Approximate values from a learned model for materials that may not exist.

Within ML-r2SCAN shifted to the HSE06 gap, Sc3Al3O10 [No. 13] is found to have an ideal PCE at 0.5 μm absorber thickness (direct transitions only) of 0 %.